A fitted model's guesses for possibly hypothetical materials (not calculations):

Ba2Sc7 [C2/m], (131) surface
functional: ML-r²SCAN
E_vac − EF: 2.78 eV

SrAu5Hg (001) surface [I-4m2]
functional: ML-r²SCAN
E_vac − EF: 4.40 eV

Ca9LaAl9Ag2 (110) surface [Ima2]
functional: ML-r²SCAN
E_vac − EF: 2.86 eV

SrRu2In (11-26) surface [R-3m]
functional: ML-r²SCAN+rVV10
E_vac − EF: 3.43 eV

Th3Al2C (100) surface [Cmmm]
functional: ML-r²SCAN
E_vac − EF: 3.15 eV

ScAu2Sn (010) surface [Cmcm]
functional: ML-r²SCAN
E_vac − EF: 4.51 eV

NaBaN (110) surface [P42/mmc]
functional: ML-r²SCAN
E_vac − EF: 2.10 eV

Mg5TiIr6 (001) surface [Immm]
functional: ML-r²SCAN
E_vac − EF: 4.37 eV

Sr4Sc5C18 (203) surface [C2/m]
functional: ML-r²SCAN
E_vac − EF: 2.48 eV

Sr6Cu2N (211) surface [I4/mcm]
functional: ML-r²SCAN
E_vac − EF: 2.60 eV

W5B6 (111) surface [Cmmm]
functional: ML-r²SCAN
E_vac − EF: 4.73 eV

ZrAuGe2 [P4/mmm], (111) surface
functional: ML-r²SCAN+rVV10
E_vac − EF: 4.45 eV

VSi3IrPt12Rh2 (001) surface [Pmm2]
functional: ML-r²SCAN
E_vac − EF: 5.34 eV

Ca2InN (010) surface [Cmcm]
functional: ML-r²SCAN
E_vac − EF: 3.78 eV

Th7Hf8PtC16 (23-1) surface [P-1]
functional: ML-r²SCAN
E_vac − EF: 3.23 eV

Y2PtTe2 (20-21) surface [P-3m1]
functional: ML-r²SCAN+rVV10
E_vac − EF: 4.21 eV

Na4AlAg3Hg4 (10-11) surface [P-6]
functional: ML-r²SCAN
E_vac − EF: 3.09 eV

Rh4Cd2Sc3 (0001) surface [R3m]
functional: ML-r²SCAN
E_vac − EF: 4.08 eV

Re2Ga (013) surface [Fddd]
functional: ML-r²SCAN
E_vac − EF: 4.79 eV

Mn3Pd6Bi5 (001) surface [Immm]
functional: ML-r²SCAN
E_vac − EF: 4.21 eV

HfTi2O3 (11-20) surface [P-62m]
functional: ML-r²SCAN
E_vac − EF: 3.61 eV

Hf3Ta2Zn2Ga9Ag6 [Cmm2], (001) surface
functional: ML-r²SCAN
E_vac − EF: 4.22 eV

Ca2La4Al3In8Au16 (001) surface [P4/mmm]
functional: ML-r²SCAN
E_vac − EF: 4.24 eV

YRu (103) surface [P4/nmm]
functional: ML-LDA
E_vac − EF: 3.59 eV